Surrogate-model predictions for real and hypothetical materials (not calculations):

ML-r2SCAN+rVV10 run on film of Amm2 KNbO₃(010) on Fm3̄m HfO₂(110) (remark: this method failed a lab check) finished: work of separation = 1.55 J m⁻²
ML-r2SCAN+rVV10 with HSE06 band edges run on Pm3̄m ScAl₃(111)/Fm3̄m RbCl(110), lattice match 4 (remark: this method failed a lab check) finished: electron injection barrier = 1.90 eV